Estimates from a network trained on simulations for materials that may not exist (not calculations).

According to ML-DFT-r2SCAN, a crystalline W3VC4 electrode on HfO2 (remark: a learned potential made the glass) has an unrelaxed work of adhesion of 1.54 J/m².

According to ML-DFT-r2SCAN, largely disordered La3Cu on amorphous ZrO2 with 4.5 O/nm² between them (remark: a learned potential made the glass) has an unrelaxed work of adhesion of 4.41 J/m².

At the ML-DFT-r2SCAN level, a CoNi electrode on ZrO2, with 4.5 O/nm² at the interface (remark: a learned potential made the glass) shows an unrelaxed work of adhesion of 2.67 J/m².

At the ML-DFT-r2SCAN level, a NiSc electrode on ZrO2 (remark: a learned potential made the glass) shows an unrelaxed work of adhesion of 3.89 J/m².

According to ML-DFT-r2SCAN, a crystalline Nb3Tc electrode on HfO2 (remark: a learned potential made the glass) has an unrelaxed work of adhesion of 2.96 J/m².

At the ML-DFT-r2SCAN level, largely disordered PbZn on amorphous HfO2 with 4.5 O/nm² between them (remark: a learned potential made the glass) shows an unrelaxed work of adhesion of 2.54 J/m².

At the ML-DFT-r2SCAN level, a crystalline Hf3Zn electrode on HfO2 (remark: a learned potential made the glass) shows an unrelaxed work of adhesion of 3.86 J/m².

At the ML-DFT-r2SCAN level, a Re3Pb electrode on HfO2, with 2 O/nm² at the interface (remark: a learned potential made the glass) shows an unrelaxed work of adhesion of 1.11 J/m².

According to ML-DFT-r2SCAN, Lu3Pd on amorphous HfSiO4 with 4.5 O/nm² between them (remark: a learned potential made the glass) has an unrelaxed work of adhesion of 3.08 J/m².

At the ML-DFT-r2SCAN level, an Y3Sn electrode on Al2O3 (remark: a learned potential made the glass) shows an unrelaxed work of adhesion of 3.13 J/m².

At the ML-DFT-r2SCAN level, a crystalline ReTa electrode on SiO2 (remark: a learned potential made the glass) shows an unrelaxed work of adhesion of 2.44 J/m².

According to ML-DFT-r2SCAN, an Ir3Pb electrode on Al2O3, with 2 O/nm² at the interface (remark: a learned potential made the glass) has an unrelaxed work of adhesion of 1.08 J/m².

According to ML-DFT-r2SCAN, crystalline ZrBaN2 on amorphous ZrO2 (remark: a learned potential made the glass) has an unrelaxed work of adhesion of 2.42 J/m².

According to ML-DFT-r2SCAN, a GaHf electrode on HfO2 (remark: a learned potential made the glass) has an unrelaxed work of adhesion of 2.45 J/m².

According to ML-DFT-r2SCAN, a Ti3Ru electrode on ZrO2 (remark: a learned potential made the glass) has an unrelaxed work of adhesion of 4.18 J/m².

At the ML-DFT-r2SCAN level, a Bi3Ni electrode on Al2O3, with 2 O/nm² at the interface (remark: a learned potential made the glass) shows an unrelaxed work of adhesion of 1.01 J/m².

According to ML-DFT-r2SCAN, an OsRe electrode on ZrO2, with 7 O/nm² at the interface (remark: a learned potential made the glass) has an unrelaxed work of adhesion of 2.27 J/m².

At the ML-DFT-r2SCAN level, a crystalline ScVN2 electrode on HfSiO4 (remark: a learned potential made the glass) shows an unrelaxed work of adhesion of 1.22 J/m².

At the ML-DFT-r2SCAN level, a Mo3Rh electrode on ZrO2 (remark: a learned potential made the glass) shows an unrelaxed work of adhesion of 2.85 J/m².

According to ML-DFT-r2SCAN, a largely disordered PtSc electrode on HfSiO4 (remark: a learned potential made the glass) has an unrelaxed work of adhesion of 2.98 J/m².

At the ML-DFT-r2SCAN level, Bi3Sc on amorphous HfO2 (remark: a learned potential made the glass) shows an unrelaxed work of adhesion of 1.48 J/m².

At the ML-DFT-r2SCAN level, an AlTl electrode on ZrO2, with 2 O/nm² at the interface (remark: a learned potential made the glass) shows an unrelaxed work of adhesion of 2.21 J/m².

At the ML-DFT-r2SCAN level, a crystalline NbTaN2 electrode on HfO2 (remark: a learned potential made the glass) shows an unrelaxed work of adhesion of 1.46 J/m².

At the ML-DFT-r2SCAN level, a crystalline HfTaN2 electrode on Al2O3, with 7 O/nm² at the interface (remark: a learned potential made the glass) shows an unrelaxed work of adhesion of 4.37 J/m².

According to ML-DFT-r2SCAN, a crystalline WAu electrode on HfO2 (remark: a learned potential made the glass) has an unrelaxed work of adhesion of 2.14 J/m².

At the ML-DFT-r2SCAN level, a BaTi electrode on HfO2 (remark: a learned potential made the glass) shows an unrelaxed work of adhesion of 2.63 J/m².

At the ML-DFT-r2SCAN level, a Zr3In electrode on ZrO2 (remark: a learned potential made the glass) shows an unrelaxed work of adhesion of 3.43 J/m².

At the ML-DFT-r2SCAN level, a MoOs electrode on HfSiO4 (remark: a learned potential made the glass) shows an unrelaxed work of adhesion of 1.69 J/m².

According to ML-DFT-r2SCAN, a Ni3Bi electrode on Al2O3, with 7 O/nm² at the interface (remark: a learned potential made the glass) has an unrelaxed work of adhesion of 1.56 J/m².

According to ML-DFT-r2SCAN, an Au3Y electrode on SiO2 (remark: a learned potential made the glass) has an unrelaxed work of adhesion of 0.90 J/m².

At the ML-DFT-r2SCAN level, a Mg3Pt electrode on HfO2, with 2 O/nm² at the interface (remark: a learned potential made the glass) shows an unrelaxed work of adhesion of 2.94 J/m².

According to ML-DFT-r2SCAN, a crystalline Ni3Cu electrode on HfO2 (remark: a learned potential made the glass) has an unrelaxed work of adhesion of 1.35 J/m².